{"formula": "SrPrMgRuO6", "sg": "Pc, no. 7", "xc": "ML-r2SCAN+rVV10 shifted to the HSE06 gap", "birefringence at 589 nm": 0.044}